Neural-network predictions for real and hypothetical materials (not simulated directly).

Be4Al2CoPt3 (010) (space group Pm) / ML-r²SCAN / work function 4.84 eV
NbWTe4 (space group Pmn21), (010) surface / ML-r2SCAN+rVV10 / work function 4.89 eV
Hf2ZnAl3 (space group P63/mmc), (11-22) surface / ML-r²SCAN / work function 4.10 eV
TaVNiPt (010) (space group Pmmm) / ML-r²SCAN / work function 4.50 eV